A fitted model's guesses for known or invented materials (not calculations)

[ML-r2SCAN] Si0.49Sr0.27Al0.24O1.61 glass (remark: a learned potential made the glass): formation energy = -3.12 eV/atom
[ML-r2SCAN] O3Ir (Pmmn): shear modulus = 69 GPa